Machine-learning estimates for real and hypothetical materials (not simulated directly)

crystal	space group	case	functional	remark	result
KIr₂B₂	I4/mmm	interchange of one B atom and one Ir atom, charge: 0	ML-DFT (r2SCAN)	-	defect formation energy E_form of a closely spaced antisite pair 3.92 eV
amorphous Ti0.7P0.3O2.15 on GaN	-	-	ML-r2SCAN with hybrid band edges	a learned potential made the glass; this method failed a lab check	conduction band discontinuity ΔEc (positive if higher in Ti₀.₇P₀.₃O₂.₁₅) 1.18 eV